Compound & Space group & Case & Functional & Remark & Result \\
\hline
NiBi₂/4H-SiC(0001) contact & - & - & ML-r²SCAN with HSE06 band edges & this method failed a lab check & electron barrier 1.35 eV \\
orthorhombic Rb₂Ag₂ZrSe₄ & C222, No. 21 & Ba dopant on a Rb site (Ba_Rb) & ML-r²SCAN with HSE06 band edges & further charges may be stable & transition level above valence band (+1/0) 2.20 eV \\
trigonal Ca₆Bi₂Se₉ & P3̄1m, No. 162 & neutral Se vacancy (V_Se), Se-rich conditions & ML-r²SCAN+rVV10 & - & formation energy 2.94 eV \\
monoclinic Fe₅Ni₂₁Ge₃O₂₈ & C2/m, No. 12 & - & ML-r2SCAN meta-GGA & - & resistivity at 300 K 44.9 μΩ cm \\
orthorhombic CsZr₁₁N₁₅ & F222, No. 22 & - & ML-r2SCAN meta-GGA & - & bulk modulus 82 GPa \\
trigonal Cs₂KIrS₃O₃ & P3̄m1, No. 164 & (101̄0) surface plane, from the bulk band edges & ML-r2SCAN meta-GGA & - & ionization potential 3.46 eV \\
monoclinic RbAgPdSe₂ & P2₁/m, No. 11 & - & ML-r2SCAN meta-GGA & - & electronic permittivity by r2SCAN 9.3 \\
interface of Al₀.₅₆₂₅Ga₀.₄₃₇₅P₀.₂₅Sb₀.₇₅ with AlAs₁₋ₓSbₓ (x = 0.375), (001) orientation, at the in-plane lattice constant of GaAs & - & - & ML-HSE06 with spin–orbit coupling & this method failed a lab check & electron barrier from the first layer into the second -0.06 eV \\